At the ML-r²SCAN with HSE06's shift level, a-GeO₂-SiO₂ (molar ratio 76:24) (remark: a learned potential made the glass; this method failed a lab check) shows an estimated Tauc band gap of 5.21 eV.
According to ML-r²SCAN with HSE06's shift, a-Ta₂O₅–HfO₂–Al₂O₃ (51.5 mol% Ta₂O₅, 46.2 mol% HfO₂, 2.3 mol% Al₂O₃) (remark: a learned potential made the glass; this method failed a lab check) has an estimated Tauc band gap of 4.77 eV.
At the ML-r²SCAN with HSE06's shift level, amorphous Al75La25 oxynitride with 47% N (remark: a learned potential made the glass; this method failed a lab check) shows an estimated Tauc band gap of 4.04 eV.
According to ML-r²SCAN with HSE06's shift, a-Ge₅₁Si₁₂Sb₂₈Te₉ (at.%) (remark: a learned potential made the glass; this method failed a lab check) has an estimated Tauc band gap of 0.33 eV.
According to ML-r²SCAN with HSE06's shift, a-Al₀.₅₄B₀.₃₂La₀.₁₄O₀.₇₈N₀.₄₈ (remark: a learned potential made the glass; this method failed a lab check) has an estimated Tauc band gap of 4.78 eV.
At the ML-r²SCAN with HSE06's shift level, a-Si₀.₅₉La₀.₂₂B₀.₁₉O₁.₀₉N₀.₄₇ (remark: a learned potential made the glass; this method failed a lab check) shows an estimated Tauc band gap of 5.06 eV.
At the ML-r²SCAN with HSE06's shift level, amorphous Fe86Ba14 oxide (remark: a learned potential made the glass; this method failed a lab check) shows an estimated Tauc band gap of 3.93 eV.
According to ML-r²SCAN with HSE06's shift, a-Ge₂₂As₅₉Se₁₉ (at.%) (remark: a learned potential made the glass; this method failed a lab check) has an estimated Tauc band gap of 0.85 eV.
At the ML-r²SCAN with HSE06's shift level, a-As₁₆Te₇₆S₈ (at.%) (remark: a learned potential made the glass; this method failed a lab check) shows an estimated Tauc band gap of 0.60 eV.
At the ML-r²SCAN with HSE06's shift level, a-Al₂O₃–SiO₂–CaO (25 mol% Al₂O₃, 45 mol% SiO₂, 30 mol% CaO) (remark: a learned potential made the glass; this method failed a lab check) shows an estimated Tauc band gap of 6.26 eV.
According to ML-r²SCAN with HSE06's shift, Al₆₈As₃₂ metallic glass (at.%) (remark: a learned potential made the glass; this method failed a lab check) has an estimated Tauc band gap of 2.00 eV.
At the ML-r²SCAN with HSE06's shift level, a-SrO–Bi₂O₃ (71 mol% SrO, 29 mol% Bi₂O₃) (remark: a learned potential made the glass; this method failed a lab check) shows an estimated Tauc band gap of 3.14 eV.
According to ML-r²SCAN with HSE06's shift, a-HfO₂–Al₂O₃–WO₃ (79.1 mol% HfO₂, 16.3 mol% Al₂O₃, 4.7 mol% WO₃) (remark: a learned potential made the glass; this method failed a lab check) has an estimated Tauc band gap of 4.68 eV.
At the ML-r²SCAN with HSE06's shift level, a-ZrO₂–Y₂O₃–SiO₂ (67.1 mol% ZrO₂, 15.6 mol% Y₂O₃, 17.3 mol% SiO₂) (remark: a learned potential made the glass; this method failed a lab check) shows an estimated Tauc band gap of 5.31 eV.
At the ML-r²SCAN with HSE06's shift level, a-Si₀.₇₇W₀.₂₃O₂.₀₄N₀.₁₃ (remark: a learned potential made the glass; this method failed a lab check) shows an estimated Tauc band gap of 4.31 eV.
According to ML-r²SCAN with HSE06's shift, a-SiO₂–GeO₂–B₂O₃ (63.9 mol% SiO₂, 31.4 mol% GeO₂, 4.7 mol% B₂O₃) (remark: a learned potential made the glass; this method failed a lab check) has an estimated Tauc band gap of 6.01 eV.